Values estimated by a neural network for possibly hypothetical materials (not first-principles results).

With ML-r²SCAN+rVV10, we obtain for amorphous Si50Se30Te20 (remark: a learned potential made the glass) an energy of formation from the elements of -0.11 eV atom⁻¹. Calculations on the (100) face of Na₂CuO₂ in C2/m (from the bulk band edges) with ML-DFT-HSE06 yield a valence band maximum below the vacuum level of 3.96 eV. With an ML model of a learned potential, we obtain for amorphous Si59Sr41 oxynitride with 33% N a mass density of 3.53 g cm⁻³. Calculations on KAgBiCl₅ in C2/c with ML-r²SCAN+rVV10 yield a predicted electronic band gap of 2.89 eV. With ML-r²SCAN+U, we obtain for NaCoHP₂O₇ in P1 a shear modulus G of 36.0 GPa. With ML-DFT-r2SCAN, we obtain for NiSnF₄ in Amm2 a heat of formation of -2.31 eV atom⁻¹. With an ML model of a learned potential, we obtain for a-Ge₁₃Sb₃₇Se₁₀S₄₀ (at.%) a mass density of 4.32 g cm⁻³. With ML-r²SCAN+rVV10 with HSE06 band edges, we obtain for single-layer ZrNCl in contact with HfTe₂ (remark: this method failed a lab check) an n-type Schottky barrier of 0.32 eV. With ML-r²SCAN+D3, we obtain for a-Ge₃₈As₁₅Te₄₁Se₆ (at.%) (remark: a learned potential made the glass) a form. energy of 0.05 eV atom⁻¹. Calculations on Ba₃Y₆NbAl₃Si₂O₂₃ in P321 with ML-DD-r²SCANH with spin-orbit coupling yield a predicted electronic band gap of 6.52 eV. Calculations on a-B₀.₈₆Al₀.₁₄O₁.₂₅N₀.₁₇ with ML-DFT-r2SCAN (remark: a learned potential made the glass) yield a static dielectric constant ε0 of 4.11. With ML-r²SCAN, quasi-harmonic to first order, we obtain for Rh₂Sn in Pnma a r²SCAN orientation-averaged coefficient of linear thermal expansion at room temperature of 10.3 ×10⁻⁶ K⁻¹. With ML-r²SCAN+rVV10 with HSE06 band edges, we obtain for Pnna GeAsSe(001) on P21 HfZrO4(001) [ferroelectric hafnia (100)] a valence band offset Ev(GeAsSe) − Ev(HfZrO₄) of 1.79 eV. With ML-DFT-r2SCAN, we obtain for a neutral Po vacancy in CaCu4PoS2O8 in P213 (Po-rich) an E_form of 0.62 eV. With ML-HSE06 + spin-orbit coupling, we obtain for the InAlAs (In fraction 0.0625)/AlGaP (Al fraction 0.75) interface, coherently strained to (110)-oriented Ge (remark: this method failed a lab check) a valence band offset Ev(In₀.₀₆₂₅Al₀.₉₃₇₅As) − Ev(Al₀.₇₅Ga₀.₂₅P) of 0.30 eV. With ML-r²SCAN+rVV10, we obtain for amorphous Nb57Sc26Ge17 oxide (remark: a learned potential made the glass) a mass density of 4.32 g cm⁻³.